Estimated by a model fitted to DFT

ML-predicted r²SCAN+rVV10 gives Cr (110) bonded to B-terminated aluminium diboride-type MgB2 (0001) (remark: this method has passed no lab check, and failed one on pairs that react) a work of separation (WoS) of 5.99 J m⁻².